Properties predicted by machine learning for possibly hypothetical materials:

monolayer SnSe on Os(10-10) was studied in ML-r²SCAN+rVV10 with HSE06 band edges (remark: this method failed a lab check), where its φBn equals 0.6 eV.
An O-site vacancy in Ba4Al2Si2O11 [C2] was studied in ML-r²SCAN with HSE06 band edges (remark: further charges may be stable), where its (+/0) donor level above the valence band equals 3.7 eV.
A (100)-oriented surface of GdO(OH) [P21/m] was studied in ML-r2SCAN, where its surface energy γ equals 0.6 J/m².
V on Ti's site in TiV2O7 [Pa-3] was studied in ML-r²SCAN with HSE06 band edges (remark: further charges may be stable), where its (+/0) donor level above the valence band equals 2.3 eV.
Within ML-r²SCAN+rVV10, glassy Bi0.64Ta0.36O1.86 (remark: a learned potential made the glass) is found to have a density (d) of 8.5 g cm⁻³.
Within an ML model of a learned potential, amorphous Ge44As5Se39S12 is found to have a mass per unit volume of 4.3 g cm⁻³.
Within ML-r²SCAN+rVV10, AlF3(11-20) covered by ScNiBi(110) (remark: this method failed a lab check) is found to have a work of separation of 0.8 J/m².
Within ML-r²SCAN+U, Cu2Sr(SeO4)2·2H2O [P-1] (evaluated at temperature T = 300 K) is found to have an isotopically pure lattice thermal conductivity of 2.1 W/(m·K).